Surrogate-model predictions

We ran ML-predicted r2SCAN+rVV10 on Cmcm CrB(111) on I41md NbP(101) and found that its work of separation W_sep is 3.63 J m⁻².
When Cmcm Nb2B3(010) on I4/mcm V5Si3(101) is calculated with ML-predicted r2SCAN+rVV10, the work of separation W_sep is 4.26 J m⁻².
We ran ML-predicted r2SCAN+rVV10 on Ti(0001) on K3P(10-10) (remark: this method failed a lab check: work of separation) and found that its work of separation W_sep is 1.05 J m⁻².
We ran ML-predicted r2SCAN+rVV10 on fcc Co(110) on Li2CN2(101) (remark: this method failed a lab check: work of separation) and found that its work of separation W_sep is 0.84 J m⁻².
When CoGe(001) on TaIr3(110) is calculated with ML-predicted r2SCAN+rVV10, the work of separation W_sep is 5.07 J m⁻².
When hexagonal CdS(10-10) on SrY2O4(100) is calculated with ML-predicted r2SCAN+rVV10, the work of separation W_sep is 0.65 J m⁻².
When Al(111) on MgB2(10−11) (aluminium diboride structure) is calculated with ML-predicted r2SCAN+rVV10 (remark: this method has passed no lab check, and failed one on pairs that react), the work of separation W_sep is 2.09 J m⁻².
When Zr2Si(001) on TaB(010) is calculated with ML-predicted r2SCAN+rVV10, the work of separation W_sep is 5.35 J m⁻².
We ran ML-predicted r2SCAN+rVV10 on P4/mmm MnPd(110) on I4/mmm Pt2Si(112) and found that its work of separation W_sep is 3.26 J m⁻².
When MoP(10-10) on PdCu3(100) is calculated with ML-predicted r2SCAN+rVV10, the work of separation W_sep is 3.27 J m⁻².
When Pbcn Mo2C(010) on I-42m V3S(101) is calculated with ML-predicted r2SCAN+rVV10, the work of separation W_sep is 4.9 J m⁻².
We ran ML-predicted r2SCAN+rVV10 on AlInAs2(100) [zincblende (110)] on BaZrO3(100) and found that its work of separation W_sep is 1.06 J m⁻².